Estimated by a model fitted to DFT

HfO2 (Pca21), V_O-Be_i pair / ML-estimated HSE06 / reaction energy gain for v_O(+2) + Be_i(+2) → v_O–Be_i(+4): -0.43 eV